Surrogate-model predictions

- ScTe (10-13) (P6_3/mmc)/Li (110) (Im-3m) junction: ML-estimated r²SCAN+rVV10 work per unit area to separate the interface into two free surfaces 1.02 J m-2
- R32 Ni3Se2(10-11) on Im-3m K(100): ML-estimated r²SCAN+rVV10 work per unit area to separate the interface into two free surfaces 1.09 J m-2
- C2/m Pt3Si(10-1) on Fd-3m PrPt2(110): ML-estimated r²SCAN+rVV10 work per unit area to separate the interface into two free surfaces 3.84 J m-2
- LiTl (110) (Pm-3m)/VIr3 (110) (Pm-3m) junction: ML-estimated r²SCAN+rVV10 work per unit area to separate the interface into two free surfaces 3.17 J m-2
- Ni3N (10-11) (P6_322)/YPO4 (100) (I4_1/amd) junction: ML-estimated r²SCAN+rVV10 (remark: this method failed a lab check: work of separation) work per unit area to separate the interface into two free surfaces 1.07 J m-2
- ScAl3 (110) (Pm-3m)/Ca3SnO (100) (Pm-3m) junction: ML-estimated r²SCAN+rVV10 (remark: this method failed a lab check: work of separation) work per unit area to separate the interface into two free surfaces 1.11 J m-2
- ZrAl3 (101) (I4/mmm)/SrS2 (112) (I4/mcm) junction: ML-estimated r²SCAN+rVV10 (remark: this method failed a lab check: work of separation) work per unit area to separate the interface into two free surfaces 1.77 J m-2
- YSi2 (001) (I4_1/amd)/SiS2 (010) (Ibam) junction: ML-estimated r²SCAN+rVV10 (remark: this method failed a lab check: work of separation) work per unit area to separate the interface into two free surfaces 0.35 J m-2